{"formula": "CuAsS", "sg": "Pbam, No. 55", "xc": "ML-r²SCAN", "vibrational free energy (100 K) [meV/atom]": 30.7}
{"formula": "Ti3Co7B2O16", "sg": "Fd-3m", "xc": "ML-r²SCAN+U", "vibrational free energy (100 K) [meV/atom]": 76.3}
{"formula": "CuMnCr₄Se₈", "sg": "F-43m, No. 216", "xc": "ML-r²SCAN", "vibrational free energy (100 K) [meV/atom]": 28.1}
{"formula": "Ca3SC", "sg": "Pma2", "xc": "ML-r²SCAN", "vibrational free energy (100 K) [meV/atom]": 40.1}
{"formula": "ZnScS₃O₈", "sg": "Cc, No. 9", "xc": "ML-r²SCAN+U", "vibrational free energy (100 K) [meV/atom]": 75.7}
{"formula": "Ba₃ZnThWO₉", "sg": "P6₃mc, No. 186", "xc": "ML-r²SCAN", "vibrational free energy (100 K) [meV/atom]": 47.9}
{"formula": "ZnH₄C₄Po₄", "sg": "C2/c, No. 15", "xc": "ML-r²SCAN", "vibrational free energy (100 K) [meV/atom]": 131.7}
{"formula": "Ac2Pr4TiSn2O15", "sg": "Pnma", "xc": "ML-r²SCAN", "vibrational free energy (100 K) [meV/atom]": 54.7}
{"formula": "ErSi₆Sn₂SbPd", "sg": "P-1, No. 2", "xc": "ML-r²SCAN", "vibrational free energy (100 K) [meV/atom]": 36.2}
{"formula": "CoOsF6", "sg": "R-3", "xc": "ML-r²SCAN+U", "vibrational free energy (100 K) [meV/atom]": 51.5}
{"formula": "Zn₂Cu₂SiAg₂SnS₈", "sg": "P-42₁m, No. 113", "xc": "ML-r²SCAN+rVV10", "vibrational free energy (100 K) [meV/atom]": 33.1}
{"formula": "Ti₅GaSb₃", "sg": "P6₃/mcm, No. 193", "xc": "ML-r²SCAN", "vibrational free energy (100 K) [meV/atom]": 31.3}